Surrogate-model predictions

| Compound | Method | Remark | W_sep [J m-2] |
|---|---|---|---|
| body-centered cubic W (100)/Rb2PbCl6 (100) | ML-estimated r2SCAN+rVV10 | this method failed a lab check: work of separation | 1.42 |
| PtS2 (0001)/PbS (100) | ML-estimated r2SCAN+rVV10 | - | 0.4 |
| Pd (111)/LaH2 (111) | ML-estimated r2SCAN+rVV10 | - | 3.56 |
| Xe (111)/cubic CuI (110) | ML-estimated r2SCAN+rVV10 | - | 0.14 |